amorphous Ge34Sn28Ga19Fe19 oxide by ML-r2SCAN+rVV10 (remark: a learned potential made the glass) => gravimetric density 5.28 g/cc